Estimated by a model fitted to DFT

[surrogate r2SCAN+rVV10] fluorite-type mercuric fluoride (111) grown on tetragonal bismuth oxybromide (001): work of separation (WoS) = 0.3 J/m²
[surrogate r2SCAN+rVV10] cadmium(0001)/cadmium fluoride (110) (remark: this method failed a lab check: a work of adhesion's change between two substrates): interfacial cleavage energy = 0.7 J/m²
[surrogate r2SCAN+rVV10] tetragonal Pt3Ge(101) grown on hcp osmium(0001): work of separation (WoS) = 4.5 J/m²
[surrogate r2SCAN+rVV10] fcc copper(110) grown on orthorhombic hafnium monosilicide (210): work of separation (WoS) = 2.8 J/m²
[surrogate r2SCAN+rVV10] P42/n Zr3Si(100) on Pa-3 RuS2(100) (remark: this method failed a lab check: work of separation): work of separation (WoS) = 3.4 J/m²
[surrogate r2SCAN+rVV10] benitoite-type BaTiSi3O9(0001) grown on cubic carbon(111): work of separation (WoS) = 2.6 J/m²
[surrogate r2SCAN+rVV10] Fm-3m Al(100) on P6322 Ni3N(11-21): work of separation (WoS) = 3.7 J/m²
[surrogate r2SCAN+rVV10] tin(100)/PtCoO2(11−20) (remark: this method has passed no lab check, and failed one on pairs that react): interfacial cleavage energy = 2 J/m²